# Approximate values from a learned model for known or invented materials

When the In0.25Al0.3125Ga0.4375N/Ga0.25Al0.75N interface (substrate: GaN(0001)) is calculated with ML-HSE06 + spin-orbit coupling (remark: this method failed a lab check), the conduction band offset (Al0.75Ga0.25N relative to In0.25Al0.3125Ga0.4375N) is 1.25 eV. We ran ML-HSE06 + spin-orbit coupling on the In0.0625Al0.5625Ga0.375As/In0.5625Ga0.4375As0.8125Sb0.1875 interface (substrate: InP(001)) (remark: this method failed a lab check) and found that its conduction band offset (In0.5625Ga0.4375As0.8125Sb0.1875 relative to In0.0625Al0.5625Ga0.375As) is -0.71 eV. When the Ge0.71875Si0.28125/Ge0.84375Si0.15625 interface (substrate: GaAs0.75P0.25(001)) is calculated with ML-HSE06 + spin-orbit coupling (remark: this method failed a lab check), the conduction band offset (Si0.15625Ge0.84375 relative to Si0.28125Ge0.71875) is 0.07 eV. When the Al0.6875In0.3125As/Al0.1875Ga0.8125As0.125P0.875 interface (substrate: InSb(001)) is calculated with ML-HSE06 + spin-orbit coupling (remark: this method failed a lab check), the conduction band offset (Al0.1875Ga0.8125As0.125P0.875 relative to In0.3125Al0.6875As) is -0.46 eV. We ran ML-HSE06 + spin-orbit coupling on the Ga0.5625Al0.4375N/In0.3125Al0.25Ga0.4375N interface (substrate: Al0.1875Ga0.8125N(10−10)) (remark: this method failed a lab check) and found that its conduction band offset (In0.3125Al0.25Ga0.4375N relative to Al0.4375Ga0.5625N) is -0.97 eV. When the Ga0.4375Al0.5625P/Al0.1875Ga0.8125As0.8125P0.1875 interface (substrate: GaAs0.1875P0.8125(001)) is calculated with ML-HSE06 + spin-orbit coupling (remark: this method failed a lab check), the conduction band offset (Al0.1875Ga0.8125As0.8125P0.1875 relative to Al0.5625Ga0.4375P) is 0.32 eV. When the Ge0.25Si0.75/Si0.65625Ge0.21875Sn0.125 interface (substrate: Si0.625Ge0.375(001)) is calculated with ML-HSE06 + spin-orbit coupling (remark: this method failed a lab check), the conduction band offset (Si0.65625Ge0.21875Sn0.125 relative to Si0.75Ge0.25) is 0.08 eV. We ran ML-HSE06 + spin-orbit coupling on the CdSe/Cd0.3125Hg0.6875Se interface (substrate: InP(001)) (remark: this method failed a lab check) and found that its conduction band offset (Hg0.6875Cd0.3125Se relative to CdSe) is -0.78 eV. We ran ML-HSE06 + spin-orbit coupling on the In0.625Al0.375As0.5Sb0.5/MgSe interface (substrate: GaSb(001)) (remark: this method failed a lab check) and found that its conduction band offset (MgSe relative to In0.625Al0.375As0.5Sb0.5) is 0.48 eV. We ran ML-HSE06 + spin-orbit coupling on the Ga0.125In0.875As/Ga0.5625Al0.4375As interface (substrate: In0.25Ga0.75As(001)) (remark: this method failed a lab check) and found that its conduction band offset (Al0.4375Ga0.5625As relative to In0.875Ga0.125As) is 0.90 eV. When the Ge0.46875Si0.53125/Sn0.03125Si0.96875 interface (substrate: Si(110)) is calculated with ML-HSE06 + spin-orbit coupling (remark: this method failed a lab check), the conduction band offset (Si0.96875Sn0.03125 relative to Si0.53125Ge0.46875) is -0.13 eV. When the AlSb0.4375As0.5625/Ga0.6875Al0.3125Sb interface (substrate: In0.875Al0.125As(001)) is calculated with ML-HSE06 + spin-orbit coupling (remark: this method failed a lab check), the conduction band offset (Al0.3125Ga0.6875Sb relative to AlAs0.5625Sb0.4375) is 0.27 eV. When the Ge0.78125Si0.21875/Ge0.75Si0.25 interface (substrate: Si0.5Ge0.5(001)) is calculated with ML-HSE06 + spin-orbit coupling (remark: this method failed a lab check), the conduction band offset (Si0.25Ge0.75 relative to Si0.21875Ge0.78125) is -0.01 eV. We ran ML-HSE06 + spin-orbit coupling on the InAs/Ga0.8125In0.1875As interface (substrate: In0.625Ga0.375As(001)) (remark: this method failed a lab check) and found that its conduction band offset (In0.1875Ga0.8125As relative to InAs) is 0.23 eV. When the Ga0.75Al0.25N/Mg0.0625Cd0.1875Zn0.75O interface (substrate: In0.125Ga0.875N(0001)) is calculated with ML-HSE06 + spin-orbit coupling (remark: this method failed a lab check), the conduction band offset (Mg0.0625Cd0.1875Zn0.75O relative to Al0.25Ga0.75N) is -0.96 eV. We ran ML-HSE06 + spin-orbit coupling on Ge/Si0.28125Ge0.71875 on GaAs(001) (remark: this method failed a lab check) and found that its conduction band offset (Si0.28125Ge0.71875 relative to Ge) is -0.05 eV. We ran ML-HSE06 + spin-orbit coupling on the In0.5Al0.3125Ga0.1875As/Al0.3125In0.6875As interface (substrate: InP(001)) (remark: this method failed a lab check) and found that its conduction band offset (In0.6875Al0.3125As relative to In0.5Al0.3125Ga0.1875As) is -0.04 eV. We ran ML-HSE06 + spin-orbit coupling on the Ga0.125In0.875P/In0.625Al0.125Ga0.25As0.25P0.75 interface (substrate: GaAs(001)) (remark: this method failed a lab check) and found that its conduction band offset (In0.625Al0.125Ga0.25As0.25P0.75 relative to In0.875Ga0.125P) is 0.14 eV. When the In0.75Ga0.25As0.4375P0.5625/Hg0.0625Zn0.9375S0.4375Se0.375Te0.1875 interface (substrate: MgSe(110)) is calculated with ML-HSE06 + spin-orbit coupling (remark: this method failed a lab check), the conduction band offset (Hg0.0625Zn0.9375S0.4375Se0.375Te0.1875 relative to In0.75Ga0.25As0.4375P0.5625) is 0.23 eV. We ran ML-HSE06 + spin-orbit coupling on the GaSb0.6875As0.3125/Ga0.4375Al0.5625Sb interface (substrate: InP(001)) (remark: this method failed a lab check) and found that its conduction band offset (Al0.5625Ga0.4375Sb relative to GaAs0.3125Sb0.6875) is 0.27 eV. We ran ML-HSE06 + spin-orbit coupling on the ZnSe0.9375S0.0625/GaAs interface (substrate: GaAs(001)) (remark: this method failed a lab check) and found that its conduction band offset (GaAs relative to ZnS0.0625Se0.9375) is -0.11 eV. When the Al0.1875Ga0.8125As0.4375P0.5625/In0.5Al0.5As0.9375Sb0.0625 interface (substrate: Zn0.375Cd0.25Mg0.375Se(001)) is calculated with ML-HSE06 + spin-orbit coupling (remark: this method failed a lab check), the conduction band offset (In0.5Al0.5As0.9375Sb0.0625 relative to Al0.1875Ga0.8125As0.4375P0.5625) is -0.06 eV. We ran ML-HSE06 + spin-orbit coupling on the Ge0.875Si0.125/Sn0.0625Si0.9375 interface (substrate: Si0.21875Ge0.78125(001)) (remark: this method failed a lab check) and found that its conduction band offset (Si0.9375Sn0.0625 relative to Si0.125Ge0.875) is -0.63 eV. We ran ML-HSE06 + spin-orbit coupling on GaN/In0.125Al0.4375Ga0.4375N on Al0.1875Ga0.8125N(10−10) (remark: this method failed a lab check) and found that its conduction band offset (In0.125Al0.4375Ga0.4375N relative to GaN) is 0.07 eV. When the In0.125Ga0.875As0.1875Sb0.8125/Ga0.0625Al0.9375Sb interface (substrate: In0.125Al0.875Sb(001)) is calculated with ML-HSE06 + spin-orbit coupling (remark: this method failed a lab check), the conduction band offset (Al0.9375Ga0.0625Sb relative to In0.125Ga0.875As0.1875Sb0.8125) is 0.86 eV. We ran ML-HSE06 + spin-orbit coupling on the GaAs0.4375P0.4375Sb0.125/Cd0.125Zn0.875Se interface (substrate: In0.25Ga0.75As(001)) (remark: this method failed a lab check) and found that its conduction band offset (Zn0.875Cd0.125Se relative to GaAs0.4375P0.4375Sb0.125) is -0.11 eV. When the Ge0.53125Si0.46875/GaSb0.1875P0.8125 interface (substrate: GaAs(001)) is calculated with ML-HSE06 + spin-orbit coupling (remark: this method failed a lab check), the conduction band offset (GaP0.8125Sb0.1875 relative to Si0.46875Ge0.53125) is 0.34 eV. We ran ML-HSE06 + spin-orbit coupling on the Ga0.5625In0.4375Sb/CdSe0.1875S0.8125 interface (substrate: In0.75Al0.25Sb(001)) (remark: this method failed a lab check) and found that its conduction band offset (CdS0.8125Se0.1875 relative to In0.4375Ga0.5625Sb) is -0.26 eV. When InAs0.0625Sb0.9375/Hg0.0625Zn0.9375Te on MgSe0.3125Te0.6875(001) is calculated with ML-HSE06 + spin-orbit coupling (remark: this method failed a lab check), the conduction band offset (Hg0.0625Zn0.9375Te relative to InAs0.0625Sb0.9375) is 0.78 eV. We ran ML-HSE06 + spin-orbit coupling on the Ge0.4375Si0.5625/Ge0.46875Si0.53125 interface (substrate: Si(001)) (remark: this method failed a lab check) and found that its conduction band offset (Si0.53125Ge0.46875 relative to Si0.5625Ge0.4375) is 0.01 eV. When the GaP0.375As0.625/Ga0.625In0.375P interface (substrate: AlAs0.25P0.75(001)) is calculated with ML-HSE06 + spin-orbit coupling (remark: this method failed a lab check), the conduction band offset (In0.375Ga0.625P relative to GaAs0.625P0.375) is -0.07 eV. We ran ML-HSE06 + spin-orbit coupling on the ZnTe/Al0.3125In0.6875As interface (substrate: GaAs(001)) (remark: this method failed a lab check) and found that its conduction band offset (In0.6875Al0.3125As relative to ZnTe) is -0.81 eV.